A fitted model's guesses for materials that may not exist:

When a neutral vacant magnesium site (VMg) in MgSb<sub>4</sub>Sn in F-43m (Mg-rich) is calculated with ML-r2SCAN, the defect formation enthalpy ΔH<sub>f</sub> is 1.66 eV.